Rough figures, taken from calculations and perturbed at random

A nearest-neighbor pair of substitutional boron on the silicon sublattice and boron replacing a carbon atom in 3C-SiC was studied in approximate HSE06, where its E(0/-1) − E_VBM equals 1.18 eV.